Machine-learning estimates, not calculations

formula  space group  system  method  remark  result
monoclinic HfO2  -  Ta substituting for Hf immediately neighbouring W on the Hf sublattice  ML-predicted HSE06  shallow levels aren't counted  ε(+2/+1) above the valence band maximum 3.28 eV
bixbyite In2O3  Ia-3  extra Cu atom between lattice sites with one Ag atom in place of a host In atom as its nearest neighbour  ML-HSE06  -  binding energy with the Fermi level at the conduction band's bottom 1.48 eV
rutile GeO2  -  Zn on Ge's site next to a vacancy of O  ML-predicted HSE06  -  binding energy, neutral complex from neutral partners 5.57 eV
β-Si3N4  -  P_N-Zr_Si complex  surrogate HSE06  -  stabilization energy of the pair in P_N(+1) + Zr_Si(0) → P_N–Zr_Si(+1) 0.25 eV
alpha-quartz SiO2  P3221  aluminum in place of one silicon atom paired with a hydrogen atom at an interstitial site  surrogate HSE06  shallow levels aren't counted  ε(+1/0) referenced to the valence band edge 0.15 eV
α-Al2O3  -  extra, interstitial Cu atom next to an extra, interstitial H atom  surrogate HSE06  -  binding energy (positive if they attract) (Fermi level at the conduction band's bottom) 0.32 eV
wurtzite GaN  P63mc  S_N-Co_i pair  estimated HSE06  -  binding energy for S_N(+1) + Co_i(+1) + 2 e⁻ → S_N–Co_i(0) -0.55 eV
4H-SiC  -  nearest-neighbor pair of Zn substituting for Si and Ge replacing a Si atom  surrogate HSE06  shallow levels aren't counted  (+1/0) level measured from the valence band maximum 0.02 eV
monoclinic ZrO2  -  substitutional niobium on the zirconium sublattice paired with rhenium on the zirconium site  ML-estimated HSE06  shallow levels aren't counted  position of the +1/0 level above the VBM 3.76 eV
anatase TiO2  -  Sb_int with charge +3  surrogate r2SCAN  -  hopping barrier for long-range diffusion 1.35 eV
silicon  -  Ca_Si-Na_i pair  ML-HSE06  -  pair binding energy at total charge +1 0.56 eV
zinc-blende InP  F-43m  Ag on In's site next to B on In's site  ML-predicted HSE06  -  stabilization energy of the pair in Ag_In(-2) + B_In(0) → Ag_In–B_In(-2) 0.07 eV
β-Ga2O3  -  C at an O site paired with a Se atom occupying an O site  ML-HSE06  shallow levels aren't counted  E(+6/+4) − E_VBM 0.94 eV